Ga4Ni3Hg2Pd4Rh3 (F-43m)
functional: ML-r2SCAN
predicted band-gap energy: 0.00 eV

Pb₂₆BeS₂₇ (No. 44)
functional: ML-r²SCAN+rVV10
predicted band-gap energy: 0.88 eV

CdInGaTe₄ (No. 82)
functional: ML-r2SCAN
predicted band-gap energy: 1.46 eV

K4NaLi3Zn3CdTe8 (P-1)
functional: ML-r²SCAN+rVV10
predicted band-gap energy: 2.22 eV

ZrSe (No. 109)
functional: ML-vdW-DF3-opt2
predicted band-gap energy: 0.00 eV

Y₃VNi₅ (No. 11)
functional: ML-r2SCAN
predicted band-gap energy: 0.00 eV

GeTe₂O₇ (No. 14)
functional: ML-r²SCAN+U+rVV10
predicted band-gap energy: 3.03 eV

LiMn2Pd3 (I41/amd)
functional: ML-r2SCAN
predicted band-gap energy: 0.00 eV

Rb₂Li₄Gd₄S₉ (No. 12)
functional: ML-r2SCAN
predicted band-gap energy: 2.51 eV

La₈CoIrAu₂ (No. 10)
functional: ML-r2SCAN
predicted band-gap energy: 0.00 eV

BiHfSe (No. 166)
functional: ML-r²SCAN+rVV10
predicted band-gap energy: 0.00 eV

K2MnF6 (Fm-3m)
functional: ML-r²SCAN+rVV10
predicted band-gap energy: 3.97 eV

K₃Ba₃InGaIr₄O₁₈ (No. 123)
functional: ML-r2SCAN
predicted band-gap energy: 0.00 eV

HfZr₂TiZn₂CN₂ (No. 99)
functional: ML-r2SCAN
predicted band-gap energy: 0.00 eV

La₂In₄Cu₃Ag₁₇Sn₆ (No. 12)
functional: ML-r2SCAN
predicted band-gap energy: 0.00 eV

Ba₃Sn₂As₄ (No. 14)
functional: ML-r²SCAN+rVV10
predicted band-gap energy: 0.95 eV